Estimates, from a fitted model

compound | ML-estimated average atomic volume [Å³]
Ag1 C5 Cs2 O5 Sb5 Zn1: 23.5
Ba1 Cu2 H2 P2 S9: 20.7
Cd1 Cu1 Ge1: 17.12
Cd3 Cu4 Ge2 S1 Te8: 27.1
Cu1 F1 Li1 Na1 P1 S4: 18.89
RbLi7Ge0.15Si1.85O8 (C2/m): 10.60
Al3 La4 O12 Sm1: 12.18
As1 La1 Se4 (P-1): 27.6
W4F8N2O13: 14.06
Tl0.9Te0.1 (Im-3m): 29.5
Tl4Cu7P6O24: 13.16
Gd1 O2 Tl3: 21.3
P4 Pr2 Sc7: 21.4
Ho2H7C6BrO9: 11.02
KMgAlF6: 12.74
F6 Ge1 Na1 Rb1: 15.20